Machine-learning estimates, not calculations

ML-estimated r²SCAN+rVV10 predicts that a scandium tantalate (110) (P2/c)/thulium oxide (110) (Ia-3) stack has a work of separation of 2.39 J/m².
ML-estimated r²SCAN+rVV10 gives a thorium monophosphide (100) (Fm-3m)/thallium fluoride (100) (Pbcm) stack (remark: this method failed a lab check: work of separation) a work of separation of 0.55 J/m².
ML-estimated r²SCAN+rVV10 predicts that Fm-3m Co2MnGe(111) on Pm-3m ScPt3(100) has a work of separation of 4.51 J/m².
ML-estimated r²SCAN+rVV10 predicts that Pm-3m LuMg(111) on Fm-3m SrF2(111) (remark: this method failed a lab check: work of separation) has a work of separation of 0.79 J/m².